formula & symmetry & theory & energy difference from the first conduction band to the next with the same spin [eV] \\
\hline
Mn4Nb2BO11 & P1 & ML-r2SCAN+U & 0.2 \\
Ni₂WO₃ & C2/m & ML-r2SCAN+U & 0.2 \\
RbSr₂FeCuTe₄ & Pnma & ML-r2SCAN+rVV10 & 0.0 \\
FrCaCrCl₆ & P312 & ML-r2SCAN+U+rVV10 & 0.0 \\
Sr₃Mn₂TiO₉ & P6₃/mmc & ML-r2SCAN+U & 0.0 \\
SrV₂O₆ & Amm2 & ML-r2SCAN+U & 0.2 \\
Li₆CrCl₈ & I4/mmm & ML-r2SCAN+U+rVV10 & 2.7 \\
Cs₃CuBr₅ & I422 & ML-r2SCAN+U+rVV10 & 1.9 \\
AgCrO₄ & C2/m & ML-r2SCAN+rVV10 & 0.2 \\
BaNi(SO₄)₂ & P1̄ & ML-r²SCAN & 0.1 \\
BiIrGeO₅ & P1̄ & ML-r2SCAN+U & 0.3 \\
Pb₂MnI₆ & C2/m & ML-r2SCAN+U+rVV10 & 0.2 \\
K₃Co(NO₃)Cl₄ & Pnma & ML-r2SCAN+U & 0.0 \\
HfV₃(SO₄)₆ & R3 & ML-r2SCAN+U & 0.0 \\
Ti₃VGe₂(PO₄)₆ & R3 & ML-r2SCAN+U & 0.0 \\
NaSmV4O12 & P21/c & ML-r²SCAN & 0.0 \\
MnZr(AsO4)2 & I-4m2 & ML-r2SCAN+U & 0.8 \\
Na₂CaUS₄ & P2/m & ML-r²SCAN & 0.2 \\
Rb₆TbCeSb₄Se₁₂ & P2₁/m & ML-r2SCAN+rVV10 & 0.1 \\
Ni₂Mn₃Sb(AsO₄)₆ & P1 & ML-r2SCAN+U & 0.4 \\
K₃NaNi₄Si₄O₁₄ & P312 & ML-r2SCAN+U & 0.0 \\
CaUF₆ & R3̄ & ML-r2SCAN+U & 0.0 \\
La₂NiIrO₆ & P2₁/c & ML-r2SCAN+U & 0.0 \\
C₂₀H₃₀Cl₂MnGa₈O₄ & P1̄ & ML-r2SCAN+rVV10 & 0.1 \\